Read every value below as a machine-learned estimate of what the stated method would give, not as a calculation or measurement. Some random noise has been added.

Checked the ML-predicted HSE06 trapping energy (energy released when the neutral cluster binds one more neutral interstitial) for zinc at an interstitial site held at the vacancy-dopant cluster Sn3V in Si-I and got 3.1 eV.
The predicted binding energy (positive if they attract) (between neutral defects) for the Ag$_{i}$–Co$_{i}$ center in Si, using ML-predicted HSE06, is 0.68 eV.
Question: For diamond cubic elemental silicon (Fd-3m) containing the S_i defect attached to the Sb3V cluster (remark: all defects neutral), what is the interstitial trapping energy in ML-predicted HSE06? Answer: 2.0 eV.
At the ML-predicted HSE06 level, the association energy for neutral pair from neutral constituents (isolated defects minus complex) for a magnesium–zinc defect pair (Mg_Ge–Zn_Ge) in zinc blende Si0.5Ge0.5 (chemically ordered alloy) is 0.52 eV.
Using ML-predicted HSE06, we find that the association energy (neutral defects, energy cost of separating the pair) for S on Ge's site next to S on Ge's site in diamond-cubic Ge (Fd-3m) is about 2.2 eV.
ML-predicted HSE06 | the Ga-Se pair (GaSi–SeGe) in zinc blende GeSi (modeled as an ordered alloy) | binding energy E_b (neutral defects, positive = bound) | 1.69 eV
[ML-predicted HSE06] The complex binding energy for neutral defects (energy released on pairing) for Ba on Si's site next to N on Si's site in diamond cubic Si (Fd-3m) is 3.25 eV.
With exchange and correlation described by ML-predicted HSE06, the pairing energy (neutral pair from neutral constituents, positive if bound) for a pair made of a F interstitial defect and vanadium incorporated on the Si sublattice in zinc blende SiGe (chemically ordered alloy) is 2.5 eV.
Note that the ML-predicted HSE06 pair binding energy (neutral defects, > 0 is attractive) for Ni on Si's site next to interstitial Al in diamond cubic Si (Fd-3m) is 2.53 eV.
For reference, the ML-predicted HSE06 sequential binding energy (energy with which the preformed neutral cluster holds one further neutral interstitial) for an extra titanium atom between lattice sites trapped by a cluster of one Te substituted next to a vacancy in α-germanium is 2.9 eV.
Note on the chromium-aluminum pair (Cr_i–Al_i) in diamond-cubic germanium: binding energy (positive if they attract) (between neutral defects) with ML-predicted HSE06 is about 1.11 eV.
Based on ML-predicted HSE06, the E_bind for neutral pair from neutral constituents (positive means attraction) for Pt_Si-Znᵢ in Si is estimated at 1.7 eV.
As for F on Ge's site next to Pd on Si's site in zinc-blende SiGe (F-43m, an ordered alloy), the pair binding energy (positive = bound) for neutral pair from neutral constituents with ML-predicted HSE06 comes out at 2.3 eV.
Turning to a vacancy with one In on neighbouring lattice sites in diamond-cubic Ge (Fd-3m) after capturing interstitial manganese, the ML-predicted HSE06 trap binding energy (last interstitial only, all species neutral, positive if trapped) amounts to 2.7 eV.
The ML-predicted HSE06 value of the incremental binding energy (separate cluster and interstitial minus the combined complex, all neutral) for the Ga3V complex in diamond cubic Si with a single nickel interstitial attached is 2.3 eV.
Applied to an yttrium-for-silicon substitution adjacent to a gallium-for-silicon substitution in zinc-blende SiGe (F-43m, cubic, ordered mixed crystal), ML-predicted HSE06 gives the binding energy Eb for neutral defects (energy released on pairing) as 0.1 eV.
